Surrogate-model predictions

At the ML-predicted r2SCAN+rVV10 level, a MoC(10-10) (P-6m2)/Hf(0001) (P63/mmc) stack shows a work of separation per unit area of 6.09 J/m^2.
At the ML-predicted r2SCAN+rVV10 level, zinc blende-structured BN(110) covered by CuPd(110) (remark: this method failed its lab check) shows an interface separation energy of 1.62 J/m^2.
At the ML-predicted r2SCAN+rVV10 level, Fd-3m Bi2Ru2O7(111) on R-3m RbDyS2(0001) (remark: this method failed a lab check: work of separation) shows a work of separation per unit area of 0.41 J/m^2.
According to ML-predicted r2SCAN+rVV10, a TbZn(111) (Pm-3m)/PdHg(101) (P4/mmm) stack has a work of separation per unit area of 2.59 J/m^2.
According to ML-predicted r2SCAN+rVV10, a Ti2GaN(0001) (P63/mmc)/InP(110) (F-43m) stack (remark: this method failed a lab check: work of separation) has a work of separation per unit area of 3.04 J/m^2.
At the ML-predicted r2SCAN+rVV10 level, a BiVO4(110) (C2/c)/BiCuS2(001) (Pnma) stack shows a work of separation per unit area of 0.45 J/m^2.
According to ML-predicted r2SCAN+rVV10, a CaTi2O4(001) (Cmcm)/Nb(100) (Im-3m) stack has a work of separation per unit area of 2.47 J/m^2.
At the ML-predicted r2SCAN+rVV10 level, a TbZn(111) (Pm-3m)/Cr3C(010) (Pnma) stack shows a work of separation per unit area of 4.01 J/m^2.
According to ML-predicted r2SCAN+rVV10, MgWO4(010) covered by Pt(001) (remark: this method failed a lab check: a work of adhesion's change between two substrates) has an interface separation energy of 0.76 J/m^2.
At the ML-predicted r2SCAN+rVV10 level, a NbGa3(001) (I4/mmm)/Ba3GeO(010) (Pnma) stack (remark: this method failed a lab check: work of separation) shows a work of separation per unit area of 1.04 J/m^2.
According to ML-predicted r2SCAN+rVV10, Ti-terminated Ti2SC(0001) covered by CuPd(110) (remark: this method has passed no lab check, and failed one on pairs that react) has an interface separation energy of 4.65 J/m^2.
At the ML-predicted r2SCAN+rVV10 level, Li(110) on LaGaO3(120) (orthorhombic perovskite structure) (remark: this method failed a lab check: a work of adhesion's change between two substrates) shows an interface separation energy of 1.69 J/m^2.
According to ML-predicted r2SCAN+rVV10, a HoTl(110) (Pm-3m)/La(0001) (P63/mmc) stack has a work of separation per unit area of 1.96 J/m^2.
At the ML-predicted r2SCAN+rVV10 level, a GaS(0001) (P63/mmc)/Sr2PdO3(001) (Immm) stack shows a work of separation per unit area of 0.41 J/m^2.
At the ML-predicted r2SCAN+rVV10 level, a TbAs(100) (Fm-3m)/ZnIn2Te4(001) (I-4) stack (remark: this method failed a lab check: work of separation) shows a work of separation per unit area of 0.61 J/m^2.
According to ML-predicted r2SCAN+rVV10, a TiN(100) (Fm-3m)/Mo3Al2C(100) (P4132) stack has a work of separation per unit area of 3.01 J/m^2.
According to ML-predicted r2SCAN+rVV10, a WN(10-10) (P-6m2)/CdTe(100) (F-43m) stack (remark: this method failed a lab check: work of separation) has a work of separation per unit area of 0.42 J/m^2.
At the ML-predicted r2SCAN+rVV10 level, a Pd2Si(0001) (P-62m)/Ni(111) (Fm-3m) stack shows a work of separation per unit area of 3.76 J/m^2.
According to ML-predicted r2SCAN+rVV10, P6/mmm ZrB2(0001) on Fm-3m NbN(100) has a work of separation per unit area of 3.55 J/m^2.
At the ML-predicted r2SCAN+rVV10 level, Fd-3m LiGa(111) on P4/nmm BiOF(001) (remark: this method failed a lab check: work of separation) shows a work of separation per unit area of 0.86 J/m^2.
At the ML-predicted r2SCAN+rVV10 level, a Cu2O(110) (Pn-3m)/LaOF(100) (P4/nmm) stack shows a work of separation per unit area of 1.81 J/m^2.
At the ML-predicted r2SCAN+rVV10 level, P63/mmc Mg(0001) on Pcca BiGaO3(010) (remark: this method failed a lab check: work of separation) shows a work of separation per unit area of 0.49 J/m^2.
According to ML-predicted r2SCAN+rVV10, a V(110) (Im-3m)/NbO(100) (Pm-3m) stack has a work of separation per unit area of 4.68 J/m^2.
At the ML-predicted r2SCAN+rVV10 level, a TmMg(110) (Pm-3m)/GdTaO4(001) (P2/c) stack (remark: this method failed a lab check: work of separation) shows a work of separation per unit area of 1.76 J/m^2.